Surrogate-model predictions

Calculations on substitutional As on the In sublattice paired with Ge substituting for In in bixbyite In2O3 (space group Ia-3) with surrogate HSE06 yield a defect-pair binding energy for As_In(0) + Ge_In(+1) → As_In–Ge_In(+1) of 0.17 eV. Calculations on C on Ge's site next to Sb on Ge's site in diamond-cubic Ge (space group Fd-3m) with surrogate HSE06 yield a binding energy (Fermi level at the conduction band's bottom) of 0.13 eV. Calculations on an extra Mn atom between lattice sites directly beside the V_C defect in 4H-SiC with ML-predicted HSE06 yield an energy gain upon v_C(0) + Mn_i(+1) → v_C–Mn_i(+1) of 3.27 eV. With ML-predicted HSE06, we obtain for the Li_B substitutional defect directly beside the Al-on-B substitution in h-BN a binding energy of the neutral pair of 1.2 eV.